Provenance: each value below was estimated by a machine-learned model emulating the named method, and none was calculated or measured. Some random noise has been added.

For an extra Pd atom between lattice sites immediately neighbouring substitutional Ru on the Zn site in zinc-blende ZnS, we find the ML-HSE06 pair binding energy (neutral charge states, negative if unbound) to be about 1.2 eV.
In the case of the S_i defect in the first coordination shell of the Ni_i defect in SiGe, ordered as zinc blende (the real alloy is random), the neutral-pair binding energy from ML-HSE06 is 1.1 eV.
In ML-r2SCAN, the interfacial segregation energy associated with Bi on the Si sublattice at the Si(111) face beneath a layer of Cu (remark: an idealized interface) is -0.87 eV.
The segregation energy per atom (most stable interface position minus a position inside the semiconductor) for substitutional S at the buried interface of IrO2-covered Si(110) (remark: an idealized interface), according to ML-r2SCAN, is -4.60 eV.
Within the ML-HSE06 approximation, the association energy (energy released on pairing, with all species neutral) for the 1NN complex of H on the Ge sublattice with Ti on a host lattice site in germanium takes the value 1.9 eV.
In this work, the work of separation after relaxation for a film of Pt(111) on fluorite-type CaF2(111) with 1.0e15 atoms/cm² of Al at the interface (remark: this method failed a lab check: a work of adhesion's change between two substrates) at the ML-r2SCAN+rVV10 level is about 0.4 J/m2.
For a system consisting of the dopant-decorated vacancy Ge4V in silicon with the Zn interstitial attached, the ML-HSE06 incremental binding energy (separate cluster and interstitial minus the combined complex, all neutral) is 4.9 eV.
For Zn occupying one Si site at the buried interface of NbPtSi (relaxed from COD 1522281)-covered Si(001) (remark: an idealized interface), ML-r2SCAN gives the best-site segregation energy as about -1.80 eV.
Our ML-HSE06 estimate of the defect-pair binding energy for an extra Hf atom between lattice sites immediately neighbouring substitutional In on the Ga site in β-Ga2O3 (remark: all defects neutral) is 0.88 eV.
Q: What is the ML-r2SCAN segregation energy for the Ta interstitial at the interface of Si(001) with an overlayer of PtSn2 (remark: an idealized interface)? A: -1.58 eV.
Result for substitutional Re on the Mo site and one Cr atom adsorbed on the sheet in adjacent positions in the monolayer MoSe2 lattice (remark: all defects neutral), ML-HSE06 level, pairwise binding energy: 1.55 eV.
